Estimates, from a fitted model

Columns: ML-estimated highest zone-center phonon frequency [cm⁻¹]; ML-estimated volume per atom [Å³]; ML-estimated rigidity modulus [GPa]
CaIr0.9Pt0.1O3 = 678 11.42 65
Lu0.03La0.97Co3B4O12 = 1326 9.66 63
CsPb4N3 (space group P4/mmm) = 504 24.9 15.9
CdSn0.8Ge0.2As2 = 257 27.1 26.0
HoNbTe4 = 228 29.0 21.9
MgH2WO5 = 2480 11.20 32.3
Fe0.92S0.1O0.9 = 586 10.79 54
Ag3IO = 424 20.3 13.3
CuF4Pb2(IO2)2 (space group P4mm) = 813 16.80 18.3
YbSi2Ru2 = 431 16.16 68
Ca4Ta2O9 = 802 12.99 69
Na2C6F4 (space group P2_1/c) = 1715 13.01 9.9
Sr6Ti2Si5 = 335 27.7 29.7
Sb2Os0.94Ru0.06 = 251 21.0 88
BaMoSN2 (space group P1) = 969 19.16 28.4
GaAs0.81P0.19 = 351 22.1 48.0
NdTm2VAs2O12 = 930 13.12 52
BaFeSN (space group P6_3mc) = 698 20.8 28.6
Y0.98Sc0.02As0.994P0.006O4 = 894 12.96 61
CsCrSe2 = 258 26.3 25.0
PFeWO7 = 1267 13.19 41.7
LiTe2Br = 263 29.4 9.5
RbGdF4 = 391 16.68 24.0
ZnSB2O7 (space group Pbcm) = 1571 10.70 35.7